crystal	symmetry	system	method	remark	result
Sb (0001)–Ca-ended orthorhombic perovskite-structured CaSnO3 (010) interface	-	-	ML-r2SCAN+rVV10 with HSE06 band edges	-	electron injection barrier 1.58 eV
Ti20Cr2Yb	Fd-3m	Ti interstitial migration, path: the easiest	ML-r2SCAN on a learned potential's paths	-	migration barrier 0.47 eV
Ni7NbMg2P5	P6_3/m	-	ML-DFT-r2SCAN	-	predicted energy band gap 0.00 eV
GaAl3MnHf2Te6	P4/mmm	-	ML-DFT-r2SCAN	-	shear modulus G 27.9 GPa
In0.8125Al0.1875P/In0.25Al0.625Ga0.125As on GaSb(110)	-	-	ML-HSE06+SOC	this method failed a lab check	band offset VBM(In0.8125Al0.1875P) − VBM(In0.25Al0.625Ga0.125As) -0.22 eV
SrAgZnF6	C2/c	-	ML-DFT-r2SCAN	-	predicted energy band gap 0.95 eV
YMgIr2CuZn	Cm	-	ML-DFT-r2SCAN	-	ωp 3.48 eV
Zr3N2	R-3c	(01-12) surface	ML-DFT-PBEsol	-	specific surface energy 2.15 J/m^2
CdBaAs	C2/m	-	ML-r2SCAN+rVV10	-	ΔEf -0.92 eV atom⁻¹
ScB2 on O-terminated diamond(001)	-	-	ML-r2SCAN with HSE06 band edges	this method failed a lab check	electron injection barrier 3.62 eV
GaCr4Ge	P4/mcc	(112) slab	ML-DFT-r2SCAN	-	WF 4.24 eV
ULa2Ca3CsP11	C2/m	-	ML-DFT-HSE06	-	predicted energy band gap 1.22 eV